Machine-learning estimates, not calculations

compound & symmetry & case & functional & remark & result \\
\hline
alpha-quartz SiO2 & - & Al_Si-Li_Si pair & ML-predicted HSE06 & shallow levels aren't counted & position of the +1/0 level above the VBM 1.24 eV \\
wurtzite GaN & - & complex of F on the N sublattice and W substituting for Ga at nearest-neighbour separation & estimated HSE06 & shallow levels aren't counted & E(+4/+3) − E_VBM 0.88 eV \\
zinc-blende GaSb & - & one S atom in place of a host Sb atom adjacent to Sr at a site normally held by Ga & estimated HSE06 & - & binding energy of the complex formed via S_Sb(+1) + Sr_Ga(-1) → S_Sb–Sr_Ga(0) 1.02 eV \\
rutile SnO2 & P42/mnm & phosphorus atom occupying a tin site next to interstitial nitrogen & ML-predicted HSE06 & - & complex binding energy with E_F at mid-gap 0.64 eV \\
A-La2O3 & - & 1NN complex of one Ca atom in place of a host La atom with the La monovacancy & ML-estimated HSE06 & - & binding energy (positive if they attract) (between neutral defects) -0.26 eV \\
beta-SiC & - & 1NN complex of Sc occupying one Si site with a single Al atom replacing Si & estimated HSE06 & - & binding energy (positive if they attract) (Al_Si(0) + Sc_Si(0) → Al_Si–Sc_Si(0)) 0.39 eV \\
α-Al2O3 & - & complex of substitutional N on the O sublattice and substitutional W on the Al sublattice & surrogate HSE06 & - & binding energy (positive if they attract) (Fermi level at mid-gap) 1.64 eV \\
anatase TiO2 & I41/amd & 1NN complex of the Sb-on-Ti substitution with the Ca-on-Ti substitution & estimated HSE06 & - & binding energy when E_F lies at mid-gap 0.19 eV \\
w-AlN & - & first-neighbour pair formed by the Zn_Al substitutional defect and Ga at a site normally held by N & ML-predicted HSE06 & shallow levels aren't counted & CBM-referenced depth of ε(+3/+1) 4.02 eV \\
B1 MgO & - & Sr on Mg's site next to Zn on Mg's site & ML-estimated HSE06 & shallow levels aren't counted & (+2/+1) level measured from the valence band maximum 0.02 eV \\
Ga2O3 & C2/m & niobium migration by the vacancy mechanism, β-phase, on Ga's site, paired with a vacancy of Ga, charge -3 & ML-predicted r2SCAN & - & long-range migration barrier 2.34 eV \\
β-Si3N4 & P63/m & Ge_Si-Na_i complex & ML-predicted HSE06 & shallow levels aren't counted & -1/-3 thermodynamic level (from VBM) 5.74 eV \\
C & Fd-3m & In substituting for C adjacent to Ge at a site normally held by C & ML-estimated HSE06 & - & binding energy associated with Ge_C(0) + In_C(+1) → Ge_C–In_C(+1) 0.86 eV \\
bixbyite In2O3 & - & complex of Be at a site normally held by In and interstitial F at nearest-neighbour separation & ML-HSE06 & - & pair binding energy at total charge 0 0.97 eV \\
hafnon (HfSiO4) & - & Zn in place of one Si atom beside N at an O site & ML-estimated HSE06 & - & association energy for N_O(+4) + Zn_Si(-1) → N_O–Zn_Si(+3) 4.51 eV \\
ZrSiO4 & I41/amd & Sn atom at an interstitial site, q = +2, zircon-type & ML-estimated r2SCAN & - & migration barrier 0.73 eV \\
wurtzite ZnO & - & substitutional B on the Zn sublattice paired with a S_O substitution & ML-HSE06 & - & fixed-charge binding energy (q = +1) 0.39 eV \\
cubic BAs & F-43m & Ge_B-Nb_B complex & ML-predicted HSE06 & - & binding energy for all-neutral constituents 0.06 eV \\
m-HfO2 & - & one Al atom in place of a host Hf atom paired with the V_Hf defect at nearest-neighbour distance & estimated HSE06 & - & neutral binding energy 1.17 eV \\
tetragonal SrTiO3 & - & iron atom occupying a titanium site next to gallium replacing a strontium atom & estimated HSE06 & - & complex binding energy, Fe_Ti(+1) + Ga_Sr(+1) → Fe_Ti–Ga_Sr(+2) 0.05 eV \\
crystalline InGaZnO4, with Ga and Zn ordered in rows & - & Re on Ga's site next to Sn on Ga's site & ML-HSE06 & shallow levels aren't counted & transition level above valence band (+4/+3) 1.44 eV \\
zinc-blende CdTe & - & interstitial Pt atoms, q = +1 & ML-predicted r2SCAN & - & migration energy 0.44 eV \\
TiN & Fm-3m & Mo(N) diffusing via V(N), rock-salt & ML-predicted r2SCAN & - & migration barrier 3.85 eV \\
bulk 2H-MoS2 & - & Ba on Mo's site next to F on S's site & estimated HSE06 & - & charge-neutral pair binding energy 2.24 eV \\
bulk hexagonal BN & - & Ba occupying one B site and substitutional Al on the B site on neighbouring sites & ML-predicted HSE06 & shallow levels aren't counted & 0/-1 ionization level above the VBM 2.63 eV \\
BeO & - & Pt interstitial carrying total charge 0, wurtzite & estimated r2SCAN & - & migration barrier 1.13 eV \\
diamond-cubic Ge & - & single Mn interstitial next to an extra Fe atom between lattice sites & surrogate HSE06 & shallow levels aren't counted & thermodynamic charge transition level (+2/+1) from the valence band 0.19 eV \\
ZnS & F-43m & Sb(i) carrying total charge +1, zinc-blende & ML-estimated r2SCAN & - & migration barrier 0.69 eV \\
monoclinic ZrO2 & - & Be on Zr's site next to In on Zr's site & ML-estimated HSE06 & - & binding energy of the pair in charge state +2 1.06 eV \\
zinc-blende ZnSe & - & complex of a La atom occupying a Zn site and a Cl interstitial & ML-HSE06 & - & binding energy for La_Zn(+1) + Cl_i(+1) → La_Zn–Cl_i(+2) -0.04 eV \\
elemental silicon-I & - & pair made of a substitutional vanadium impurity and Ni at an interstitial site & surrogate HSE & - & binding energy (positive if they attract) (vanadium_Si(0) + Ni_i(0) → vanadium_Si–Ni_i(0)) 0.3 eV \\